| compound | functional | remark | electron barrier [eV] |
|---|---|---|---|
| monolayer WSi2N4 on As(01-12) | ML-r2SCAN+rVV10 with HSE06 band edges | this method failed a lab check | 1.42 |
| Ti (0001)/1L Bi2Se3 contact | ML-r2SCAN+rVV10 with HSE06 band edges | this method failed a lab check | -0.41 |
| Cr (110)/1L BiOCl contact | ML-r2SCAN+rVV10 with HSE06 band edges | this method failed a lab check | -0.29 |
| Pb (100)/1L Bi2Te3 contact | ML-r2SCAN+rVV10 with HSE06 band edges | this method failed a lab check | -0.73 |